Machine-learning estimates, not calculations

[ML-estimated r2SCAN] SiC (P63mc), N in interstitial configuration [+3], 4H: migration barrier = 1.64 eV